Task: estimate the ML-r²SCAN+rVV10 and r²SCAN result for Cs2Se3 (space group Cmc21).
Answer: longitudinal piezoelectric g constant maximised over direction 136 mV m/N

Q: What does ML-r2SCAN meta-GGA give for Mg₅Ti₄GaSi₂ (space group P3̄m1)?
A: The reflectivity at 550 nm is 54.1 %.

Task: estimate the ML-r2SCAN meta-GGA result for Ca₄Y₈Cu₄Si₅S₆ (space group P4̄2m).
Answer: energetic preference for ferromagnetism over the lowest-lying alternative ordering 2 meV per magnetic atom

Task: estimate the ML-r2SCAN meta-GGA result for SrLa₂Ag₄ (space group P4₂/mnm).
Answer: ρ_0λ along the best axis 20.4 ×10⁻¹⁶ Ω m²